Machine-learning estimates, not calculations

[ML-estimated r2SCAN+rVV10] W(111) [Im-3m]/hexagonal BN(0001) (remark: this method failed a lab check: work of separation): work of separation = 0.6 J/m²